Compound; Theory; Remark; Work of separation [J/m2]
bilayer of CaPSe3; ML-r2SCAN+rVV10; this method failed a lab check; 0.215
bilayer of Sb2TeS2; ML-r2SCAN+rVV10; this method failed a lab check; 0.298
bilayer of ZrSeS; ML-r2SCAN+rVV10; this method failed a lab check; 0.278
2L-ZnGa2S4 (SG 160); ML-r2SCAN+rVV10; this method failed a lab check; 0.383
bilayer Nb3SI7; ML-r2SCAN+rVV10; this method failed a lab check; 0.256
bilayer AsHO; ML-r2SCAN+rVV10; this method failed a lab check; 0.253
bilayer of MnSb2Te4; ML-r2SCAN+rVV10; this method failed a lab check; 0.314
bilayer of TaCoTe4; ML-r2SCAN+rVV10; this method failed a lab check; 0.357
bilayer of LuTe3; ML-r2SCAN+rVV10; this method failed a lab check; 0.391
2L-In2Se5 (SG 15); ML-r2SCAN+rVV10; this method failed a lab check; 0.317
bilayer of As2S2Se; ML-r2SCAN+rVV10; this method failed a lab check; 0.298
bilayer SbNi2Te2; ML-r2SCAN+rVV10; this method failed a lab check; 0.421
bilayer of GaSiTe; ML-r2SCAN+rVV10; this method failed a lab check; 0.255
bilayer CrS; ML-r2SCAN+rVV10; this method failed a lab check; 0.407
bilayer of P2Se2O; ML-r2SCAN+rVV10; this method failed a lab check; 0.265
bilayer of Ti2PTe2; ML-r2SCAN+rVV10; this method failed a lab check; 0.371
bilayer MnSb2F12; ML-r2SCAN+rVV10; this method failed a lab check; 0.279
bilayer WCu2Se4; ML-r2SCAN+rVV10; this method failed a lab check; 0.311
2L-CoCl3 (SG 12); ML-r2SCAN+rVV10; this method failed a lab check; 0.208
bilayer of LiB(OH)4; ML-r2SCAN+rVV10; this method failed a lab check; 0.574
bilayer of Rb2Sn(OH)6; ML-r2SCAN+rVV10; this method failed a lab check; 0.419
bilayer of LiAlP2S6; ML-r2SCAN+rVV10; this method failed a lab check; 0.230
bilayer of MnPS4; ML-r2SCAN+rVV10; this method failed a lab check; 0.256